Task: estimate the ML-r2SCAN meta-GGA result for Au8Ga2Ge (C2/m).
Answer: formation energy -0.01 eV per atom